Estimated by a model fitted to DFT

Compound; Space group; System; Method; Remark; Result
cubic Y2O3; Ia-3; C on O's site next to Si on Y's site; ML-hybrid DFT (HSE06); -; binding energy (> 0 is attractive) for C_{O}′′ + Si_{Y}• → (C_{O}-Si_{Y})′ 2.29 eV
alpha-Al2O3; -; Be in an interstitial position complexed with Br incorporated on the O sublattice; surrogate hybrid DFT (HSE06); -; binding energy (> 0 is attractive) for Fermi energy at the conduction band edge 0.74 eV
monoclinic HfO2; P2_1/c, No. 14; Si incorporated on the O sublattice complexed with B incorporated on the Hf sublattice; estimated hybrid DFT (HSE06); -; binding energy (> 0 is attractive) for Fermi level at the host's own trapped hole's level 2.95 eV
zircon (ZrSiO4); -; Y incorporated on the Si sublattice complexed with Ge incorporated on the Zr sublattice; ML-hybrid DFT (HSE06); shallow levels aren't counted; (0/-1) thermodynamic transition level above the valence band edge 1.25 eV